# Predictions of a model fitted to DFT for materials that may not exist (not calculations)

When a $\mathrm{Vac_{O}}^{0}$ center in orthorhombic O$_{16}$Sn$_{7}$Ti [Immm] (oxygen chemical potential at its upper limit) is calculated with ML-r2SCAN meta-GGA, the unrelaxed formation energy is 4.98 eV. We ran ML-r2SCAN meta-GGA on hexagonal K$_{2}$O$_{4}$Si [P-62m] (for T = 300 K) and found that its lattice thermal diffusivity is 0.74 mm²/s. When cubic BiO$_{6}$PaRb$_{2}$ [Fm-3m] is calculated with ML-r²SCAN+SOC, the conduction spin splitting coefficient α is 0.0000 eV Å. We ran ML-r2SCAN meta-GGA on monoclinic InMn$_{2}$Pd$_{8}$ [C2/m] and found that its elastic constant (C11) is 230 GPa.